Machine-learning estimates, not calculations

Mo2C(010) (Pbcn) on NbPd3(101) (I4/mmm) | estimated r2SCAN+rVV10 | work of separation: 5.28 J/m²
PtGe2(110) (Pnnm) on MoO3(100) (Pnma) | estimated r2SCAN+rVV10 (remark: this method failed a lab check: work of separation) | work of separation: 0.58 J/m²
MgSc2S4(110) (Fd-3m) on LaAlO3(11-20) (R-3c) | estimated r2SCAN+rVV10 | work of separation: 1.51 J/m²
Pd4S(110) (P-42_1c) on GaAs(100) (F-43m) | estimated r2SCAN+rVV10 (remark: this method failed a lab check: work of separation) | work of separation: 2.33 J/m²
Ta5B6(010) (Cmmm) on Ag2MoO4(110) (Fd-3m) | estimated r2SCAN+rVV10 (remark: this method failed a lab check: work of separation) | work of separation: 2.37 J/m²
YRh2(111) (Fd-3m) on V3S(101) (I-42m) | estimated r2SCAN+rVV10 | work of separation: 3.01 J/m²
Zr2Se(100) (Pnnm) on Pt2Si(100) (I4/mmm) | estimated r2SCAN+rVV10 | work of separation: 2.25 J/m²
R3m NiS(02-21) on P63/mmc Mg(0001) | estimated r2SCAN+rVV10 | work of separation: 1.76 J/m²